Estimates from a network trained on simulations for materials that may not exist (not first-principles results):

1. LiMg6AlO8 (Fm-3m): ML-r2SCAN meta-GGA elastic modulus (E) 314 GPa